MoNCl [P4222] was studied in ML-r2SCAN+rVV10, where its electron band mass equals 1.24 m0.
Within ML-DFT (r2SCAN), Li₄MnSi₂O₇ [Cc, #9] is found to have an electron band mass of 0.59 m0.
Sr₃TlAs₃ [Pnma, #62] was studied in ML-r2SCAN+rVV10, where its electron band mass equals 0.28 m0.
Gd₇Mn₇P₁₂O₄₈ [Fmmm, #69] was studied in ML-DFT (r2SCAN), where its electron band mass equals 16.1 m0.
Li₂TaCrS₄ [P-6m2, #187] was studied in ML-DFT (r2SCAN), where its electron band mass equals 1.28 m0.
Within ML-DFT (r2SCAN), CaSnAs₂ [I-42d, #122] is found to have an electron band mass of 0.183 m0.
Within ML-r2SCAN+rVV10, RbAuZrTe₃ [P2₁/m, #11] is found to have an electron band mass of 0.61 m0.
Li₁₂H₈CoCuN₈O₄ [C2/c, #15] was studied in ML-r2SCAN+rVV10, where its electron band mass equals 4.3 m0.
Within ML-DFT (r2SCAN), YPtO₂N [I2₁2₁2₁, #24] is found to have an electron band mass of 1.04 m0.
Within ML-DFT (r2SCAN), Li4Lu2O5 [Cmmm] is found to have an electron band mass of 0.64 m0.
LiV₁₀O₁₅F₂ [I4₁/acd, #142] was studied in ML-r2SCAN+U, where its electron band mass equals 8.7 m0.
Within ML-r2SCAN+U, NaFeCl3 [Cmcm] is found to have an electron band mass of 12.3 m0.